Crystal  Method  ΔG_seg (bulk → GB) [eV]
Pt alloyed with Sr (T = 550 K)  ML-r²SCAN  -1.52
Cu alloyed with Fe (T = 700 K)  ML-r²SCAN  -0.14
Ti alloyed with Sc (T = 500 K)  ML-r²SCAN  -0.12
Al alloyed with O (T = 450 K)  ML-r²SCAN  -0.35
Br in Cu at 650 K  ML-r²SCAN  -1.13
Au alloyed with In (T = 400 K)  ML-r²SCAN  -0.28
Al alloyed with Mo (T = 700 K)  ML-r²SCAN  -0.34
W alloyed with Sc (T = 900 K)  ML-r²SCAN  -0.69
Al alloyed with N (T = 500 K)  ML-r²SCAN  -0.37
Cu alloyed with Hf (T = 800 K)  ML-r²SCAN  -0.83
Au alloyed with Be (T = 750 K)  ML-r²SCAN  -0.52
Al in Pt at 600 K  ML-r²SCAN  -0.01
Al alloyed with Cl (T = 800 K)  ML-r²SCAN  -1.39
Sn in Al at 450 K  ML-r²SCAN  -0.67
Ag alloyed with Br (T = 600 K)  ML-r²SCAN  -0.53
Rh alloyed with F (T = 800 K)  ML-r²SCAN  -1.35
Al alloyed with Ba (T = 500 K)  ML-r²SCAN  -2.25
Co alloyed with I (T = 900 K)  ML-r²SCAN  -1.24
Pd in Ru at 500 K  ML-r²SCAN  -0.39
Co alloyed with As (T = 450 K)  ML-r²SCAN  -0.60
Pt alloyed with Co (T = 800 K)  ML-r²SCAN  0.05
Pd alloyed with Sc (T = 550 K)  ML-r²SCAN  -0.08
Co alloyed with Tl (T = 450 K)  ML-r²SCAN  -0.94
Ta alloyed with I (T = 500 K)  ML-r²SCAN  -1.26
Mg in Cu at 700 K  ML-r²SCAN  -0.45
Al alloyed with Cl (T = 500 K)  ML-r²SCAN  -1.42
Au alloyed with Tc (T = 400 K)  ML-r²SCAN  -0.12
Ta alloyed with K (T = 750 K)  ML-r²SCAN  -1.73
W alloyed with Y (T = 900 K)  ML-r²SCAN  -1.85
Cu alloyed with Ti (T = 500 K)  ML-r²SCAN  -0.45
Zr in Ni at 650 K  ML-r²SCAN  -1.13
Rh alloyed with Sc (T = 650 K)  ML-r²SCAN  -0.46